These calculated values have been blurred a little, so none is exact

## zinc-blende GaAs, substitutional Zn on the Ga sublattice beside Te at an As site
approximate HSE06 results
binding energy (positive if they attract) (between neutral defects): 1.6 eV

## diamond-cubic Ge (Fd-3m), nearest-neighbor pair of nitrogen in place of one germanium atom and boron replacing a germanium atom
approximate HSE06 results
energy released by the reaction B_Ge(-1) + N_Ge(-1) + e⁻ → B_Ge–N_Ge(-3): -0.57 eV